Estimates, from a fitted model

Each compound, then its ML-estimated bandgap [electron volts]
KCuGe0.4Sn0.6Se3 = 1.33
GeOS3Tl2 [Fd-3m] = 2.01
CuEuO3Sc = 2.21
HfS0.9Se1.1 = 1.49
CuGa3Rb2Se6 = 1.72
Ag3SBr0.8I0.2 = 1.07
CsK1.8Na0.2Sb = 1.06
Cd0.0375Zn0.7125In2.1Ag0.2Te4 = 1.05
Ag3Ga7Ge3Se18 = 2.06
Ca2CdO6Se = 3.90
GdAl0.01B0.99Sb2O8 = 3.48
Mn3Nb2O8 = 2.70
Ga1.69Fe0.31O3 = 3.16
orthorhombic Al2MgSe4 [Pnma, no. 62] = 3.33
Rb0.1Cs0.9PbI3 = 1.85
CeSe0.2O1.8 = 2.90